Neural-network predictions (not simulated directly):

Zr$_3$Rh$_2$Cu in P4/mmm, no. 123 by ML-r²SCAN → ρλ 10.4 ×10⁻¹⁶ Ω m²
LaScIn$_2$ in Pmmm, no. 47 by ML-r²SCAN → ρλ 21.8 ×10⁻¹⁶ Ω m²
Ca$_6$Pt$_2$Al in Immm, no. 71 by ML-r²SCAN → ρλ 32.5 ×10⁻¹⁶ Ω m²
GaTiRh$_4$ZnAl in P4/mmm, no. 123 by ML-r²SCAN → ρλ 26.9 ×10⁻¹⁶ Ω m²
Y$_2$AgSn$_5$Sb$_8$Au$_2$ in Cmme, no. 67 by ML-r2SCAN+rVV10 → ρλ 24.5 ×10⁻¹⁶ Ω m²
HfTi2Cr9 in R-3m by ML-r²SCAN → ρλ 26.4 ×10⁻¹⁶ Ω m²
HfZr3Al8 in P3m1 by ML-r²SCAN → ρλ 41.6 ×10⁻¹⁶ Ω m²
Pd2MoSe4 in P-42m by ML-r2SCAN+rVV10 → ρλ 28.9 ×10⁻¹⁶ Ω m²